Surrogate-model predictions

When F on Ge's site next to In on Ge's site in diamond-cubic Ge [Fd-3m] is calculated with ML-estimated DFT-HSE06, the E_bind (positive if bound) for F_Ge⁰ + In_Ge¹⁻ -> (F_Ge-In_Ge)¹⁻ is 1.28 eV.